# ML estimates for possibly hypothetical materials

| crystal | symmetry | case | method | result |
|---|---|---|---|---|
| (112)-oriented Hf5ZrRe2Os2Rh2 surface | P-4m2 | - | ML-RPBE | E_ads(S) from RPBE -2.95 eV |
| Cr2AlC | R-3m | (02-21) surface | ML-RPBE | E_ads(H) from RPBE -0.31 eV |
| (101)-oriented Sc3TaO7 surface | Cmcm | - | an ML model of the study of adsorption in HSE06 (starting from r2SCAN's structures) | hydrogen adsorption energy calculated with the HSE06 hybrid functional 0.64 eV |
| (110)-oriented Ta6CrAsSe12 surface | I4mm | - | ML-RPBE | E_ads(H) from RPBE -0.32 eV |